Estimates, from a fitted model

compound | ML-estimated formation enthalpy [eV/atom]
TlBrF$_4$: -1.41
Sr$_3$InN$_3$: -0.70
KZnSF$_7$: -2.27
Tm2Te: -1.05
BeTeO$_4$: -1.75
Gd$_2$CoBr$_2$O$_3$: -2.73
RbNdF$_4$: -3.96
ReBr$_3$: -0.52